Estimates for ideal, clean interfaces

Task: estimate the estimated r2SCAN+rVV10 result for a film of cubic HoTl(110) on cubic TaN(100).
Answer: work of separation 2.06 J/m²

Task: estimate the estimated r2SCAN+rVV10 result for a film of orthorhombic Ni3B(010) on cubic Cu(110).
Answer: work of separation 4.13 J/m²

Task: estimate the estimated r2SCAN+rVV10 result for a film of rhombohedral Bi(01-15) on hexagonal BN(0001) (remark: this method failed a lab check: work of separation).
Answer: work of separation 0.27 J/m²

Q: What does estimated r2SCAN+rVV10 give for a film of hexagonal Co(10-11) on cubic Cu(100)?
A: The work of separation is 3.63 J/m².

Q: What does estimated r2SCAN+rVV10 give for a film of cubic LaRh2(110) on tetragonal NbIr(110)?
A: The work of separation is 4.18 J/m².

Task: estimate the estimated r2SCAN+rVV10 result for a film of hexagonal Ti3AlC2(0001) on hexagonal La(0001).
Answer: work of separation 2.56 J/m²

Task: estimate the estimated r2SCAN+rVV10 result for Fm-3m Yb(110) on I-4 Ni3P(110).
Answer: work of separation 2.43 J/m²

Q: What does estimated r2SCAN+rVV10 give for NiAl(110) on VB(111) (CrB structure) (remark: this method has passed no lab check, and failed one on pairs that react)?
A: The work of separation is 3.92 J/m².